Machine-learning estimates for known or invented materials (not first-principles results)

ML-r2SCAN+rVV10 gives Mg5TeSe4 (P3m1) an energy of formation of -1.35 eV/atom. ML-r2SCAN with HSE06 band edges gives the As_S defect in bismuth gallium sulfide BiGa2S4 (P4/nnc) (remark: further charges may be stable) a transition level above valence band (0/-1) of 0.90 eV. ML-r2SCAN with HSE06 band edges predicts that the Si_Al defect in gallium aluminum phosphide GaAlP2 (P-4m2) (under the most favorable growth conditions for the defect) (remark: further charges may be stable) has a formation energy with Fermi level in mid gap of -0.01 eV. ML-r2SCAN gives the (310) face of CsSbO3 (Fd-3m) an ionization energy of 4.66 eV. ML-r2SCAN predicts that Ti4Rh3Pt intermetallic (Pmma) has a predicted band gap of 0.00 eV. ML-r2SCAN+rVV10 gives Ga7SiCAs7O32 (P1) a bulk modulus of 93 GPa. ML-r2SCAN+rVV10 gives cubic HfC (100)/TiO2 (100) (P42/mnm) (remark: this method failed a lab check) a work of separation of 0.88 J/m². an ML model of a dielectric-dependent hybrid + SOC predicts that the interface of KxAg1−xNbO3 (x = 0.5) with KNbO3 on a (001) Sr0.5Pb0.5TiO3 substrate (remark: this method failed a lab check) has a hole barrier from the first layer into the second of 0.42 eV. ML-r2SCAN gives the Ti3Ir/CdTe (001) interface an interface energy of 0.31 J/m². ML-r2SCAN predicts that Sr4NiIr3 intermetallic (Pmm2) has a predicted band gap of 0.00 eV. ML-r2SCAN+rVV10 predicts that a dilute Ga solute in Sn (R-3m) has a heat of solution from its element of 0.39 eV. ML-r2SCAN+rVV10 with HSE06 band edges gives orthorhombic ScSi (010) on monoclinic Ta2O5 (100) (remark: this method failed a lab check) an electron barrier of 0.34 eV. ML-r2SCAN with hybrid band edges gives amorphous Si0.6Sc0.4O1.8 on 4H-SiC (remark: a learned potential made the glass; this method failed a lab check) an electron barrier of 2.05 eV. ML-r2SCAN+rVV10 with HSE06 band edges predicts that the orthorhombic Mg2SiO4 (100)/tetragonal AgGaS2 (101) heterojunction has a valence offset (film less substrate) of -2.00 eV. ML-r2SCAN with HSE06 band edges gives the Mo3Os/AlGaSb2 (001) interface (remark: this method failed a lab check) an electron barrier of 0.54 eV. ML-r2SCAN gives Ni6SnTeS (C2/m) a bulk modulus of 126 GPa. ML-r2SCAN gives titanium(IV) carbonate (P-3) a predicted band gap of 2.53 eV. ML-HSE06 + SOC predicts that the interface of In0.1875Al0.6875Ga0.125N with AlxGa1−xN (x = 0.3125) on a (0001) AlN substrate (remark: this method failed a lab check) has an electron barrier from the first layer into the second of 0.24 eV. ML-r2SCAN gives amorphous Si35Te65 (remark: a learned potential made the glass) a static dielectric constant of 10.6. ML-r2SCAN predicts that GeSnIrO6 (C2) has a bulk modulus of 232 GPa. ML-r2SCAN with HSE06 band edges predicts that LaIr5 on 6H-SiC(0001) (remark: this method failed a lab check) has an electron barrier of 1.11 eV. ML-r2SCAN+rVV10 gives As2Te2S (C2/m) a mean lattice thermal conductivity with one isotope of each element at 300 K by the Boltzmann equation in r2SCAN of 1.21 W/(m K). ML-r2SCAN predicts that calcium phosphinate (C2/c) (remark: without LO-TO splitting) has a top optical phonon of 2423 cm-1. ML-r2SCAN predicts that Hf24.9Y12.8O48.6N13.7 glass (remark: a learned potential made the glass) has a static dielectric constant of 21.1. an ML model of the study of a defect (r2SCAN, against HSE06's band edges) predicts that the Sb_Ti defect in titanium vanadium oxide TiV2O7 (Pa-3) (remark: further charges may be stable) has a defect's formation energy in mid-gap, under the growth that favours it of -1.07 eV. ML-r2SCAN with HSE06's shift gives Sn19.1Nb12.2O68.7 glass (remark: a learned potential made the glass; this method failed a lab check) a predicted Tauc gap of 3.64 eV. ML-r2SCAN predicts that ZrNbSi2 (P-1) has a shear modulus of 98 GPa. an ML model of a learned potential gives germanium-silicon-antimony-tellurium-selenium glass (30 at.% Ge, 14 at.% Si, 7 at.% Sb, 15 at.% Te and 34 at.% Se) a density of 4.42 g/cm³. ML-r2SCAN predicts that the (100) face of C19H11NO3 (P-1) has a surface energy of 0.07 J/m2. ML-r2SCAN gives Ti2Ni3PdSr2 (P-4m2) a plasma frequency of 2.98 eV. ML-r2SCAN with hybrid band edges predicts that amorphous Si1O1.22N0.52 on GaN (remark: a learned potential made the glass; this method failed a lab check) has an electron barrier of 3.37 eV. ML-r2SCAN gives the tantalum nickel boride TaNi2B2 (Cmc21) a shear modulus of 153 GPa.